cubic nickel ditelluride in Pa-3, neutral vacant Te site, Te-rich by ML-r2SCAN meta-GGA -> change in net magnetic moment 0.01 Bohr magnetons